## CaEu(CN2)Br2 (Cm)
ML-r2SCAN meta-GGA results
remark: without LO-TO splitting
highest zone-center phonon frequency: 2003 cm-1